Estimated by a model fitted to DFT

monoclinic ZrO$_2$, Ca–Zr complex (Ca$_\text{Zr}$–Zr$_\text{O}$) / ML-predicted HSE (remark: shallow levels aren't counted) / transition level above valence band (+4/+2) 2.59 eV
alpha-Al2O3 [R-3c], As on O's site next to S on O's site / ML-predicted HSE (remark: shallow levels aren't counted) / transition level above valence band (+2/+1) 2.09 eV
zinc-blende InP [F$\bar{4}$3m, no. 216], Mo–P complex (Mo$_\text{In}$–P$_\text{In}$) / ML-predicted HSE (remark: shallow levels aren't counted) / transition level above valence band (+1/0) 1.16 eV
zinc-blende AlAs [F$\bar{4}$3m, no. 216], Sc–vacancy complex (Sc$_\text{Al}$–V$_\text{Al}$) / ML-predicted HSE (remark: shallow levels aren't counted) / transition level above valence band (+1/0) 0.05 eV